Calculated results with some random noise added

monoclinic ZrO2, Mg atom occupying a Zr site by approximate HSE06 → 0/-2 thermodynamic level (from VBM) 1.04 eV
o-HfO2 (Pca21), Sr_Hf substitutional defect paired with the C_O substitutional defect at nearest-neighbour distance by approximate HSE06 → (0/-1) level measured from the valence band maximum 3.26 eV
α-Al2O3 (R-3c), complex of substitutional Ca on the Al site and C substituting for O at nearest-neighbour separation by approximate HSE06 (remark: the host may rearrange around C_O–Ca_Al(+2); the host may rearrange around C_O–Ca_Al(+3)) → +3/+2 level relative to the VBM 1.85 eV
C-type Y2O3, hydrogen interstitial by approximate HSE06 → location of ε(+1/-1) above the valence band edge 3.44 eV